Estimates for ideal, clean interfaces

[estimated r²SCAN+rVV10] film of Au (100) (Fm3̄m) on LiCoO₂ (101̄4) (R3̄m) (remark: this method failed a lab check: work of separation): work of separation (WoS) = 1.1 J m-2
[estimated r²SCAN+rVV10] film of TiO₂ (101) (P4₂/mnm) on HfZrO₄ (101) (P1̄) [baddeleyite (-101)]: work of separation (WoS) = 1.9 J m-2
[estimated r²SCAN+rVV10] film of TiO₂ (100) (P4₂/mnm) on NdOCl (001) (P4/nmm): work of separation (WoS) = 0.4 J m-2
[estimated r²SCAN+rVV10] Pnma SrZrO3(101) on F-43m SiGe(110): work of separation (WoS) = 1.2 J m-2
[estimated r²SCAN+rVV10] film of SrHfO₃ (010) (Pnma) on CaZrO₃ (010) (Pnma): work of separation (WoS) = 3.1 J m-2
[estimated r²SCAN+rVV10] film of Zr₂Ni (110) (I4/mcm) on Al (100) (Fm3̄m): work of separation (WoS) = 3.3 J m-2
[estimated r²SCAN+rVV10] film of GdTaO₄ (001) (P2/c) on Ga₂AsP (112) (P4̄m2) [zincblende (110)]: work of separation (WoS) = 0.8 J m-2
[estimated r²SCAN+rVV10] film of Ag₂BaGeS₄ (001) (I4̄2m) on PbF₄ (001) (I4/mmm): work of separation (WoS) = 0.6 J m-2
[estimated r²SCAN+rVV10] film of Ac (111) (Fm3̄m) on BaMg₂As₂ (0001) (P3̄m1) (remark: this method failed a lab check: work of separation): work of separation (WoS) = 1.2 J m-2
[estimated r²SCAN+rVV10] Ag(111) on Li3PO4(110) (lithiophosphate structure) (remark: this method failed a lab check: a work of adhesion's change between two substrates): interfacial cleavage energy = 0.5 J m-2
[estimated r²SCAN+rVV10] film of Nb₂GaC (0001) (P6₃/mmc) on Pt₃Si (110) (C2/m): work of separation (WoS) = 5.3 J m-2
[estimated r²SCAN+rVV10] film of BaNb₄O₆ (001) (P4/mmm) on Sr₃P₄ (110) (Fdd2) (remark: this method failed a lab check: work of separation): work of separation (WoS) = 1.1 J m-2
[estimated r²SCAN+rVV10] P4/nmm TaMoN(001) on Fm-3m PbTe(100) (remark: this method failed a lab check: work of separation): work of separation (WoS) = 0.9 J m-2
[estimated r²SCAN+rVV10] film of AlP (111)A (F4̄3m) on GaAs (111)A (F4̄3m): work of separation (WoS) = 1.6 J m-2
[estimated r²SCAN+rVV10] Fd-3m NdPt2(100) on Fm-3m Pd(110): work of separation (WoS) = 4 J m-2
[estimated r²SCAN+rVV10] film of Nb₃Sn (111) (Pm3̄n) on Li (111) (Im3̄m): work of separation (WoS) = 2 J m-2
[estimated r²SCAN+rVV10] film of PbSe (110) (Fm3̄m) on PbS (100) (Fm3̄m): work of separation (WoS) = 0.5 J m-2
[estimated r²SCAN+rVV10] film of Ti₈C₅ (011̄2) (R3̄m) on V (110) (Im3̄m): work of separation (WoS) = 4.2 J m-2
[estimated r²SCAN+rVV10] film of ScB₁₂ (111) (Fm3̄m) on PtTe (0001) (R3̄m): work of separation (WoS) = 1.2 J m-2
[estimated r²SCAN+rVV10] film of PrMg₂ (110) (Fd3̄m) on ZrPtGe (100) (Pnma): work of separation (WoS) = 2.9 J m-2
[estimated r²SCAN+rVV10] Fm-3m ThSe(100) on Fm-3m ThN(100): work of separation (WoS) = 1.2 J m-2
[estimated r²SCAN+rVV10] film of ZrPtGe (001) (Pnma) on ScPd₃ (100) (Pm3̄m): work of separation (WoS) = 3.4 J m-2
[estimated r²SCAN+rVV10] film of YB₁₂ (111) (Fm3̄m) on YPt₂ (111) (Fd3̄m): work of separation (WoS) = 5.2 J m-2
[estimated r²SCAN+rVV10] film of TaRu (111) (P4/mmm) on Hf₅Ge₃ (101̄0) (P6₃/mcm): work of separation (WoS) = 4.5 J m-2
[estimated r²SCAN+rVV10] film of Y₂C (0001) (R3̄m) on Pb (100) (Fm3̄m): work of separation (WoS) = 2 J m-2
[estimated r²SCAN+rVV10] film of Sc₂C (101̄0) (P3̄m1) on Sr (0001) (P6₃/mmc): work of separation (WoS) = 1.1 J m-2
[estimated r²SCAN+rVV10] C2/m Ga2O3(100) on Cmc21 Ge2ON2(100): work of separation (WoS) = 1.1 J m-2
[estimated r²SCAN+rVV10] Fm-3m AgCl(100) on P-1 In4Sn3O12(001): work of separation (WoS) = 0.9 J m-2
[estimated r²SCAN+rVV10] film of Mg (101̄1) (P6₃/mmc) on YZn (100) (Pm3̄m): work of separation (WoS) = 1.9 J m-2
[estimated r²SCAN+rVV10] film of BiNbO₄ (010) (Pnna) on KMgH₃ (110) (Pm3̄m): work of separation (WoS) = 0.7 J m-2
[estimated r²SCAN+rVV10] film of Ta₂N (101̄0) (P3̄1m) on TbMg (100) (Pm3̄m): work of separation (WoS) = 3.2 J m-2
[estimated r²SCAN+rVV10] film of Pd (110) (Fm3̄m) on LiZnP (110) (F4̄3m) (remark: this method failed a lab check: work of separation): work of separation (WoS) = 2.8 J m-2